Neural-network predictions for known or invented materials

Hg2MgSe3 in Cc, (22-1) surface by ML-r2SCAN+rVV10 → surface energy per unit area 0.42 J/m2
MgAlO5As in C2/c, No. 15, (0 1 0) facet, from the bulk band edges by ML-r²SCAN → ionisation energy 8.08 eV